amorphous Si80Ta20 oxide / ML-HSE06 (remark: a learned potential made the glass) / estimated electronic band gap taking tail states into account: 5.51 eV
non-crystalline 67.5SiO2-14.1Al2O3-8.6Sc2O3-9.8TiO2 (mol%) / ML-HSE06 (remark: a learned potential made the glass) / estimated electronic band gap taking tail states into account: 4.78 eV
amorphous Mg47Si46Al7 oxide / ML-r2SCAN (remark: a learned potential made the glass) / estimated electronic band gap taking tail states into account: 4.25 eV
non-crystalline Ga0.5Al0.38Y0.12O1.018N0.321 / ML-HSE06 (remark: a learned potential made the glass) / estimated electronic band gap taking tail states into account: 3.66 eV
amorphous Ge25As17Se34Si24 / ML-HSE06 (remark: a learned potential made the glass) / estimated bandgap without tail states: 1.87 eV
non-crystalline Si0.94Mg0.06O1.411N0.353 / ML-r2SCAN (remark: a learned potential made the glass) / estimated electronic band gap taking tail states into account: 3.91 eV
amorphous Sb28Mn10Se43Ga19 / ML-r2SCAN+D3 (remark: a learned potential made the glass) / estimated bandgap without tail states: 1.53 eV
non-crystalline As15Ge42Ga9S34 / ML-r2SCAN+D3 (remark: a learned potential made the glass) / estimated bandgap without tail states: 1.43 eV
amorphous As38Sb62 / ML-r2SCAN+D3 (remark: a learned potential made the glass) / estimated bandgap without tail states: 1.06 eV
non-crystalline Si0.92Sc0.08O1.193N0.511 / ML-r2SCAN (remark: a learned potential made the glass) / estimated electronic band gap taking tail states into account: 3.29 eV
amorphous Si48V26Sr26 oxide / ML-HSE06 (remark: a learned potential made the glass) / estimated electronic band gap taking tail states into account: 4.38 eV
amorphous Ge23As13Si13Se51 / ML-r2SCAN+D3 (remark: a learned potential made the glass) / estimated bandgap without tail states: 1.67 eV
non-crystalline 34.8La2O3-58.2SiO2-7.1Al2O3 (mol%) / ML-r2SCAN (remark: a learned potential made the glass) / estimated electronic band gap taking tail states into account: 4.49 eV
amorphous As76Ta24 oxide / ML-r2SCAN (remark: a learned potential made the glass) / estimated electronic band gap taking tail states into account: 3.37 eV
amorphous Ge24Al6Sb49Se21 / ML-HSE06 (remark: a learned potential made the glass) / estimated bandgap without tail states: 1.37 eV
non-crystalline 24.4Al2O3-42.5SiO2-20.5La2O3-12.6Ta2O5 (mol%) / ML-r2SCAN (remark: a learned potential made the glass) / estimated electronic band gap taking tail states into account: 4.21 eV
non-crystalline 89.5TeO2-10.5Al2O3 (mol%) / ML-HSE06 (remark: a learned potential made the glass) / estimated electronic band gap taking tail states into account: 3.47 eV
non-crystalline 69.2SiO2-20.9SrO-9.9Al2O3 (mol%) / ML-HSE06 (remark: a learned potential made the glass) / estimated electronic band gap taking tail states into account: 5.54 eV
non-crystalline 70.1GeO2-29.9Sc2O3 (mol%) / ML-HSE06 (remark: a learned potential made the glass) / estimated electronic band gap taking tail states into account: 4.89 eV
non-crystalline As26Si8Se66 / ML-HSE06 (remark: a learned potential made the glass) / estimated bandgap without tail states: 2.38 eV
amorphous Si66Ta22Sc12 oxynitride with 22% N / ML-HSE06 (remark: a learned potential made the glass) / estimated electronic band gap taking tail states into account: 3.88 eV
non-crystalline Ge37Si11Te43Ga9 / ML-HSE06 (remark: a learned potential made the glass) / estimated bandgap without tail states: 1.42 eV
non-crystalline 65.8SiO2-23.5La2O3-10.7Y2O3 (mol%) / ML-r2SCAN (remark: a learned potential made the glass) / estimated electronic band gap taking tail states into account: 4.57 eV
non-crystalline As28Si16Ge8Te25S23 / ML-r2SCAN+D3 (remark: a learned potential made the glass) / estimated bandgap without tail states: 1.47 eV
amorphous Si78Ta22 oxynitride with 18% N / ML-HSE06 (remark: a learned potential made the glass) / estimated electronic band gap taking tail states into account: 3.63 eV
amorphous Y46Ta33As13La8 oxide / ML-HSE06 (remark: a learned potential made the glass) / estimated electronic band gap taking tail states into account: 4.95 eV
non-crystalline Ge14Sb15Si13Se58 / ML-r2SCAN+D3 (remark: a learned potential made the glass) / estimated bandgap without tail states: 1.74 eV
non-crystalline Si0.69La0.19Sc0.12O1.342N0.335 / ML-r2SCAN (remark: a learned potential made the glass) / estimated electronic band gap taking tail states into account: 3.49 eV
non-crystalline Ge23Se58Sb19 / ML-HSE06 (remark: a learned potential made the glass) / estimated bandgap without tail states: 2.09 eV
non-crystalline 61.7La2O3-26.1SiO2-12.2Al2O3 (mol%) / ML-r2SCAN (remark: a learned potential made the glass) / estimated electronic band gap taking tail states into account: 4.12 eV
amorphous Ge62Al32Y6 oxide / ML-r2SCAN (remark: a learned potential made the glass) / estimated electronic band gap taking tail states into account: 3.69 eV
non-crystalline As24Sb24Se52 / ML-HSE06 (remark: a learned potential made the glass) / estimated bandgap without tail states: 1.89 eV